Estimated by a model fitted to DFT

rutile SnO2 (P42/mnm), vacancy of O next to interstitial C; estimated hybrid DFT (HSE06); binding energy (positive if they attract) (v_O(0) + C_i(+2) → v_O–C_i(+2)): 1.62 eV
α-quartz silicon(IV) oxide (No. 154), I_O–Sc_Si complex; ML-estimated hybrid DFT (HSE06); binding energy (positive if they attract) (I_O(+2) + Sc_Si(+1) → I_O–Sc_Si(+3)): 3.78 eV
α-Al2O3 (R-3c), Ag on Al's site next to Li on Al's site; ML-predicted hybrid DFT (HSE06); binding energy (positive if they attract) (Ag_Al(0) + Li_Al(0) → Ag_Al–Li_Al(0)): 1.07 eV
ceria (CeO2), Hf on Ce's site next to Mn on Ce's site; surrogate hybrid DFT (HSE06) (remark: shallow levels aren't counted); transition level above valence band (+2/+1): 0.81 eV
4H-carborundum, Ta_C–Zn_Si complex; surrogate hybrid DFT (HSE06); binding energy (positive if they attract) (between neutral defects): 4.56 eV
zinc-blende ZnTe, F–vacancy pair moving on the Te sublattice, doubly positive; estimated DFT (r2SCAN); migration barrier: 1.74 eV
wurtzite gallium mononitride (No. 186), Hf_Ga–O_N complex; ML-hybrid DFT (HSE06); binding energy (positive if they attract) (between neutral defects): -0.25 eV
monoclinic hafnium dioxide, Mn_Hf–V_O complex; ML-estimated hybrid DFT (HSE06) (remark: shallow levels aren't counted); transition level above valence band (-1/-2): 4.65 eV